Machine-learning estimates for known or invented materials:

When a-Ga₀.₈₂Ti₀.₁₁Sc₀.₀₇O₁.₃₃₃N₀.₁₄₈ is calculated with ML-r2SCAN (remark: a learned potential made the glass), the predicted band gap including tail states is 2.84 eV.

When a-Ta₀.₄₁Si₀.₃₉La₀.₂O₁.₆₃₇N₀.₃₁₂ is calculated with ML-r2SCAN (remark: a learned potential made the glass), the predicted band gap including tail states is 3.10 eV.